Machine-learning estimates, not calculations

Formula  Functional  Remark  Ideal work of separation [J/m2]
Ta4AlC3 (0001) (P6_3/mmc)/In (101) (I4/mmm)  estimated r2SCAN+rVV10  -  3.1
Cmce Ba2PdF6(100) on F-43m TbNiSb(100)  estimated r2SCAN+rVV10  -  1.7
TiO (20-1) (C2/m)/Ar (110) (Fm-3m)  estimated r2SCAN+rVV10  this method failed a lab check: work of separation  0.2
I4/mmm Ca4P2O(001) on R-3m KLaO2(0001)  estimated r2SCAN+rVV10  -  0.2
Pm-3m Pd3Sn(111) on Pnna BiNbO4(010)  estimated r2SCAN+rVV10  this method failed a lab check: work of separation  0.8
TaMoN (001) (P4/nmm)/V8N (100) (P4_2/mnm)  estimated r2SCAN+rVV10  -  3.5
NbB2 (0001) (P6/mmm)/SrF2 (111) (Fm-3m)  estimated r2SCAN+rVV10  this method failed a lab check: work of separation  0.6
I4/mcm Ta2Ni(110) on Cmcm TlI(001)  estimated r2SCAN+rVV10  this method failed a lab check: work of separation  1.6
Re (10-10) (P6_3/mmc)/LaRh2 (100) (Fd-3m)  estimated r2SCAN+rVV10  -  3.8
Ti5Si3 (10-10) (P6_3/mcm)/ZrO2 (110) (Fm-3m)  estimated r2SCAN+rVV10  this method failed a lab check: work of separation  2.9
ZnAs (001) (Pbca)/GeTe (100) (Fm-3m)  estimated r2SCAN+rVV10  -  0.6
IrO2 (110) (P4_2/mnm)/Co (110) (Fm-3m)  estimated r2SCAN+rVV10  -  2.8
Ta3Al2C (110) (P4_132)/GaF3 (10-14) (R-3c)  estimated r2SCAN+rVV10  this method failed a lab check: work of separation  2.3
F-43m CuI(110) on C2221 Y3TaO7(100)  estimated r2SCAN+rVV10  -  0.8
CuAu3 (110) (Pm-3m)/SrCN2 (01-12) (R-3m)  estimated r2SCAN+rVV10  this method failed a lab check: work of separation  1.2
P63/mmc Zn(0001) on Fm-3m ZrB12(100)  estimated r2SCAN+rVV10  -  2
CuRhO2 (10-11) (R-3m)/Cu2S (101) (P4_32_12)  estimated r2SCAN+rVV10  -  1.4
C2/m NbAs2(10-1) on P63/mmc Pt2Si3(0001)  estimated r2SCAN+rVV10  -  1.6
AuZn (111) (Pm-3m)/Cd (0001) (P6_3/mmc)  estimated r2SCAN+rVV10  -  1.6
Pnma TiSi(001) on R3m MoS2(0001)  estimated r2SCAN+rVV10  this method failed a lab check: work of separation  0.7
Al4C3 (0001) (R-3m)/BaZnO2 (0001) (P3_121)  estimated r2SCAN+rVV10  -  1.2
CoSi2 (111) (Fm-3m)/ZnS (0001)B (P6_3mc)  estimated r2SCAN+rVV10  this method failed a lab check: work of separation  1
Co2FeAl (110) (Fm-3m)/MnPt (110) (P4/mmm)  estimated r2SCAN+rVV10  -  4
HfO2 (101) (tetragonal zirconia structure) with a Ca (001) overlayer  estimated r2SCAN+rVV10  this method failed a lab check: a work of adhesion's change between two substrates  1.2